# Estimates from a network trained on simulations (not calculations)

Calculations on RhInBi2O6 [P21/c] with ML-HSE06 yield a predicted VBM–CBM gap of 2.6 eV.
Calculations on BiNb4Ra2O9 [F-43m] with ML-HSE06 yield a predicted VBM–CBM gap of 0.0 eV.
With ML-HSE06, we obtain for Ba2SeI2 [P-3m1] a predicted VBM–CBM gap of 3.8 eV.
With ML-HSE06, we obtain for Ru3CuGe2 [Pmc21] a predicted VBM–CBM gap of 0.0 eV.
Calculations on IrSrPb2O6 [P-1] with ML-HSE06 yield a predicted VBM–CBM gap of 0.8 eV.
Calculations on KBMo2O5 [P-1] with ML-HSE06 yield a predicted VBM–CBM gap of 2.2 eV.
Calculations on Bi3LuO4Br4 [Amm2] with ML-HSE06 yield a predicted VBM–CBM gap of 3.3 eV.
With an ML model of an optimally tuned hybrid with spin-orbit coupling, we obtain for Bi2CaO4 [P312] a predicted VBM–CBM gap of 3.5 eV.